Predictions of a model fitted to DFT for possibly hypothetical materials (not calculations):

| Compound | Symmetry | System | Functional | Remark | Result |
|---|---|---|---|---|---|
| orthorhombic boron | Cmcm | Al substitutional (Al_B), optimal growth conditions for forming the defect | ML-r2SCAN with HSE06 band edges | further charges may be stable | formation energy (EF = Eg/2) 2.1 eV |
| tetragonal Ba2Na2NiO2Se2(1 0 5) surface | I4/mmm | - | ML-RPBE | - | DFT-RPBE adsorption energy E_ads of H -0.6 eV |
| monoclinic LuAgV2Te4 | P2_1/m | Ag vacancy (Vac_Ag) | ML-HSE | further charges may be stable | (+/0) level relative to the valence band maximum 0.0 eV |
| La2SbS | P4/mmm | La migration by the interstitial mechanism, path: the easiest | ML-r2SCAN+rVV10 on a learned potential's paths | - | activation barrier for hopping 0.6 eV |
| orthorhombic ordered Dy6Ti2C4Se0.5S2.5 | Cmm2 | - | ML-HSE | 4f levels left out | predicted energy gap 0.0 eV |
| monoclinic Y2Rh4Si6O21 | P2_1/c | - | ML-HSE | - | predicted energy gap 3.3 eV |
| triclinic PbLa6O4(PO4)4 | P-1 | - | ML-HSE | - | high-frequency relative permittivity 3.4 |
| Mg3S2O9 | Cmcm | - | ML-r²SCAN | - | predicted energy gap 6.3 eV |
| Cmcm InBr(110) on Fm-3m CaSe(100) | - | - | ML-r2SCAN+rVV10 with HSE06 band edges | - | valence band offset Ev(film) − Ev(substrate) 0.8 eV |
| CaRh3Sn2 | P6mm | Rh migration by the vacancy mechanism, path: the easiest | ML-r2SCAN on a learned potential's paths | - | activation barrier for hopping 1.7 eV |
| amorphous Si59Zr15B13Ca13 oxynitride with 50% N | - | - | ML-r2SCAN+rVV10 | a learned potential made the glass | energy of formation -2.1 eV/atom |
| Ba3Ir | Cmmm | (131) surface | ML-r²SCAN | - | WF 2.3 eV |
| orthorhombic Ti3GeO8(0 1 0) surface | C222 | - | ML-r²SCAN | - | ionization potential (IP) 7.6 eV |
| tetragonal WKPdPt | P4mm | - | ML-r²SCAN | - | enthalpy of formation -0.1 eV/atom |
| a-Ta0.8La0.2O2.3/ML WS2 gate stack | - | - | ML-r2SCAN with hybrid band edges | a learned potential made the glass; this method failed a lab check | conduction band discontinuity (insulator minus the semiconductor) 1.1 eV |
| cubic tantalum metal | Im-3m | dilute Ni impurity | ML-r²SCAN | - | solution energy E_sol (elemental solute reference) 0.2 eV |
| monoclinic Ca8Sc5InHN6(1 1 -1) surface | Cm | - | ML-GGA-PBEsol | - | WF 2.8 eV |
| tetragonal Mg2Rh5InB2 | P4/mbm | pair of In_Mg and Mg_In antisite defects, charge: 0 | ML-r²SCAN | - | close anti-site pair energy 1.0 eV |
| hexagonal Ta4CuGaC2 | P-6m2 | - | ML-r²SCAN | - | enthalpy of formation -0.5 eV/atom |
| TiNb2S4 | C2/m | - | ML-GGA-PBEsol | - | predicted energy gap 0.0 eV |
| monolayer BiOI on ZrSiTe | - | - | ML-r2SCAN+rVV10 | - | ideal work of separation (unrelaxed) 0.2 J m-2 |
| cubic Zr3Zn3N | Fd-3m | Zn vacancy diffusion, path: the easiest | ML-r2SCAN on a learned potential's paths | - | activation barrier for hopping 0.8 eV |
| SiC | R3m | B on C's site | ML-r2SCAN with HSE06 band edges | further charges may be stable | (0/-) level relative to the valence band maximum 0.9 eV |
| C15 ZrIr2 | - | - | ML-r²SCAN | - | plasma energy 3.5 eV |